Values estimated by a neural network for real and hypothetical materials

With ML-DFT (r2SCAN), we obtain for rhombohedral Y3CoIn3Si2 (R-3m) a density of states at the Fermi energy of 0.261 per eV per atom.
With ML-DFT (r2SCAN), we obtain for Sr3IrNi12 (P4/mmm) a density of states at the Fermi energy of 0.85 per eV per atom.
Calculations on rhombohedral SrPdLu4Ge2 (R-3m) with ML-DFT (r2SCAN) yield a density of states at the Fermi energy of 0.399 per eV per atom.
With ML-DFT (r2SCAN), we obtain for tetragonal MnCu15Sn4 (P4/mmm) a density of states at the Fermi energy of 0.294 per eV per atom.
Calculations on orthorhombic V2ZnCrMo6Pt10 (Amm2) with ML-DFT (r2SCAN) yield a density of states at the Fermi energy of 0.551 per eV per atom.
With ML-DFT (r2SCAN), we obtain for orthorhombic SrNiIn2 (Cmcm) a density of states at the Fermi energy of 0.485 per eV per atom.
Calculations on rhombohedral LaSn2Cu9 (R-3m) with ML-DFT (r2SCAN) yield a density of states at the Fermi energy of 0.392 per eV per atom.
With ML-DFT (r2SCAN), we obtain for tetragonal HgPdMn2 (P4/mmm) a density of states at the Fermi energy of 0.378 per eV per atom.